Estimates for ideal, clean interfaces

| formula | functional | remark | work of separation W_sep [J m⁻²] |
|---|---|---|---|
| Fm-3m Pt(100) on I4/mmm TiH2(101) | estimated r²SCAN+rVV10 | - | 4.3 |
| Pnma IrSi(011) on Fm-3m SrO(100) | estimated r²SCAN+rVV10 | this method failed a lab check: work of separation | 1.8 |